Estimates for ideal, clean interfaces

crystal & method & separation work [J/m2] \\
\hline
Hf3Si2(100)/NbP(103) & estimated r2SCAN+rVV10 & 3.2 \\